Provenance: each value below was estimated by a machine-learned model emulating the named method, and none was calculated or measured. Some random noise has been added.

The estimated r2SCAN number for the dopant segregation energy of Mn at an interstitial site at the interface that Si(001) forms with TiN (remark: an idealized interface) is -2.1 eV.
If you need the interfacial segregation energy for the Zn/Si(110) heterointerface hosting Al substituting for Si (remark: an idealized interface), estimated r2SCAN gives about -1.4 eV.
Next is an interstitial Sc atom in the interfacial region of TiSi2/Ge(001) (remark: an idealized interface), where estimated r2SCAN puts the dopant segregation energy (best interface site relative to the semiconductor interior, negative if the interface is preferred) at about -2.49 eV.
System: the Zn interstitial located at the Ge(111)/ZrSi2 boundary (remark: an idealized interface); functional: estimated r2SCAN; best-site segregation energy (interface minus semiconductor interior): -2.19 eV.
When N at an interstitial site sitting between the TaGe2 (CrSi2 type) film and the Si(110) surface (remark: an idealized interface) is treated with estimated r2SCAN, the dopant segregation energy is about -1.8 eV.
Q: What is the estimated r2SCAN interface segregation energy (referenced to the dopant inside the semiconductor, negative if the best interface site attracts it) for a substitutional Te atom in the interfacial region of HfSi (FeB type)/SiGe(001) (remark: an idealized interface)? A: -2.80 eV.
With exchange and correlation described by estimated r2SCAN, the bulk-to-interface segregation energy for Te at a site normally held by Si at the interface between YRh2 and Si(001) (remark: an idealized interface) is about -1.87 eV.
As for an extra Ta atom between lattice sites at the interface that Si(001) forms with HfH2 (remark: an idealized interface), the bulk-to-interface transfer energy (dopant energy at the best interface site minus that in the semiconductor) with estimated r2SCAN comes out at about -1.6 eV.
Our estimated r2SCAN estimate of the interface segregation energy (lowest-energy interface site minus semiconductor bulk site) for an extra Al atom between lattice sites at the amorphous Ca0.8Ge0.2O1.2/SiGe(001) interface (remark: an idealized interface; a learned potential made the glass) is about -3.6 eV.
